# Predictions of a model fitted to DFT for possibly hypothetical materials (not first-principles results)

[ML-r²SCAN+U] rhombohedral NiWBr6 in R-3: electron effective mass = 3 mₑ
[ML-r²SCAN+U] monoclinic Sr16RuV7O32 in C2/m: electron effective mass = 4 mₑ
[ML-r²SCAN+U] rhombohedral Y2BeNiO6 in R-3: electron effective mass = 1.7 mₑ
[ML-r²SCAN+rVV10] C6H4S2N2 in P-1: electron effective mass = 3 mₑ
[ML-r²SCAN+U] monoclinic SrCrO3 (strontium chromite) in C2/c: electron effective mass = 7 mₑ
[ML-r²SCAN+rVV10] triclinic Si2H8Cl3LiN in P-1: electron effective mass = 1.2 mₑ
[ML-r²SCAN+rVV10] trigonal Rb3NaZn2Cl8 in P3m1: electron effective mass = 0.5 mₑ
[ML-r²SCAN+rVV10] orthorhombic LiPbPaS4 in Imma: electron effective mass = 8 mₑ
[ML-r2SCAN] Sr5Ta4O15 in P-1: electron effective mass = 1.3 mₑ
[ML-r2SCAN] triclinic K2LaTi(PO4)3 in P1: electron effective mass = 16 mₑ
[ML-r²SCAN+U] hexagonal Ra5La2TiO13 in P6_3: electron effective mass = 4 mₑ
[ML-r2SCAN] triclinic Na2Sr3(CN2)4 in P-1: electron effective mass = 1.0 mₑ
[ML-r2SCAN] triclinic Li4SnSe4 in P-1: electron effective mass = 0.7 mₑ
[ML-r²SCAN+rVV10] tetragonal Cs5AtCl4 in I4/m: electron effective mass = 0.4 mₑ
[ML-r²SCAN+U+rVV10] TlCoRbCl6 in C2: electron effective mass = 2.5 mₑ
[ML-r²SCAN+U] monoclinic ZnCoSi2O6 in C2/c: electron effective mass = 15 mₑ
[ML-r²SCAN+rVV10] monoclinic C10H14GeN6O4 in C2/c: electron effective mass = 6 mₑ
[ML-r²SCAN+rVV10] orthorhombic RbBeScSe3 in Cmcm: electron effective mass = 0.8 mₑ
[ML-r²SCAN+rVV10] monoclinic CsW4O8F11 in Cm: electron effective mass = 8 mₑ
[ML-r²SCAN+rVV10] C12H10CoN2O6 in C2/c: electron effective mass = 7 mₑ
[ML-r²SCAN+rVV10] monoclinic KTl2ScBr6 in P2_1: electron effective mass = 6 mₑ
[ML-r2SCAN] SrCaSi in F-43m: electron effective mass = 0.5 mₑ
[ML-r²SCAN+U] rhombohedral Ti2MnSnO6 in R3: electron effective mass = 6 mₑ
[ML-r²SCAN+rVV10] monoclinic K2NpBaSe4 in P2/m: electron effective mass = 7 mₑ